Task: estimate the ML-r2SCAN result for NbTa4Ge3 in I4/mcm.
Answer: bulk elastic modulus 207 GPa

Q: What does ML-r2SCAN give for NpSr4N5 in I4?
A: The bulk elastic modulus is 84 GPa.

Task: estimate the ML-r2SCAN+rVV10 with HSE06 band edges result for monolayer WS2 on Zr(0001) (remark: this method failed a lab check).
Answer: φBn 0.76 eV

Q: What does ML-r2SCAN+rVV10 with HSE06 band edges give for I4/m Ti5Te4(110) on Pmc21 InGaN2(100) [wurtzite (11-20)] (remark: this method failed a lab check)?
A: The φBn is -0.05 eV.